Neural-network predictions for possibly hypothetical materials

With ML-r2SCAN, quasi-harmonic to first order, we obtain for orthorhombic LaIn2Ga in Cmcm, No. 63 a r2SCAN-calculated average linear thermal expansivity at T = 300 K of 16.2 ppm/K. Calculations on NiCu4P2 in Ibam with ML-HSE06 hybrid DFT yield a predicted band-gap energy of 0.00 eV. Calculations on the (211) tetragonal In2AsSe surface in P4/mmm, No. 123 with ML-r2SCAN meta-GGA yield a surface formation energy of 0.40 J/m². Calculations on the (30-31) surface of Cu3ZnGe2 in P6/mmm with ML-r2SCAN meta-GGA yield a work function Φ of 4.53 eV. Calculations on Ba2HoTaO6 in Fm-3m with ML-r2SCAN meta-GGA yield a K_0 of 154 GPa. With ML-HSE06 hybrid DFT, we obtain for tetragonal Cu2Mg3Te4 in I-42m, No. 121 a predicted band-gap energy of 2.30 eV. With ML-r2SCAN meta-GGA, we obtain for zinc in cobalt at 700 K a ΔG_seg at grain boundaries of -0.15 eV. Calculations on Mg9Li6O4P7H in P1 with ML-GW (G0W0@r2SCAN) yield a predicted band-gap energy of 2.31 eV.